Properties predicted by machine learning for possibly hypothetical materials

1. Rh3IrTa12 (No. 47): ML-r²SCAN plasma frequency 3.23 eV
2. Mn2Cu3Ge12IrRu6 (No. 187): ML-r²SCAN plasma frequency 2.82 eV
3. ReTa4C4 (No. 87): ML-r²SCAN plasma frequency 3.94 eV
4. Ru7NiCuCo7V12 (No. 166): ML-r²SCAN plasma frequency 2.39 eV
5. Pt3Al7YSr2 (No. 123): ML-r²SCAN plasma frequency 4.09 eV
6. BiCuBa (No. 187): ML-r2SCAN+rVV10 plasma frequency 0.96 eV
7. Ta4Hf5W (P4/mmm): ML-r²SCAN plasma frequency 5.50 eV
8. In6ZnBa (No. 123): ML-r²SCAN plasma energy in r2SCAN 4.60 eV
9. Ir5WV4 (No. 162): ML-r²SCAN plasma frequency 4.80 eV
10. Zn3Ru2F (Pnma): ML-r2SCAN+rVV10 plasma frequency 2.80 eV
11. YSc2Te (No. 8): ML-r2SCAN+rVV10 plasma frequency 1.64 eV
12. Ga9Pd3Sr (No. 12): ML-r²SCAN plasma frequency 4.59 eV
13. Cu2Th (No. 63): ML-r²SCAN plasma frequency 3.88 eV
14. Co5Au6 (No. 1): ML-r²SCAN plasma frequency 4.49 eV
15. SrPdAl2Ge (P4/nmm): ML-r²SCAN plasma frequency 4.43 eV
16. CaGeSi (No. 12): ML-r²SCAN plasma frequency 2.02 eV
17. PtGeAl (No. 216): ML-r²SCAN plasma frequency 7.27 eV
18. Au2Ag4Cu4InTh (No. 216): ML-r²SCAN plasma frequency 4.28 eV
19. Pd5GaSn (C2/c): ML-r²SCAN plasma frequency 4.84 eV
20. TiV3Si4Te12Pd12 (No. 186): ML-r²SCAN plasma frequency 1.15 eV
21. AgPdLa4 (No. 124): ML-r²SCAN plasma frequency 2.49 eV
22. Bi4InBa2 (No. 115): ML-r2SCAN+rVV10 plasma frequency 3.97 eV
23. TiZrHfB6 (No. 191): ML-r²SCAN plasma frequency 4.25 eV
24. Ni4Ga6VCaGe5 (No. 59): ML-r²SCAN plasma frequency 2.97 eV
25. ordered Ta0.5Nb1.5GaC (No. 156): ML-r²SCAN plasma frequency 4.27 eV
26. Rh4MgSr2Si3 (No. 115): ML-r²SCAN plasma frequency 3.78 eV
27. Co3Ni (Cmmm): ML-r²SCAN plasma frequency 7.24 eV
28. Pu2UTl3Se6 (No. 12): ML-r2SCAN+rVV10 plasma frequency 0.33 eV
29. Zr5Ge3 (No. 140): ML-r²SCAN plasma frequency 2.56 eV
30. Ca3MgAu2 (C2/m): ML-r2SCAN+rVV10 plasma frequency 3.37 eV
31. MgTi4C2 (No. 63): ML-r²SCAN plasma frequency 2.95 eV
32. Ag3Ca3P (No. 63): ML-r²SCAN plasma frequency 2.84 eV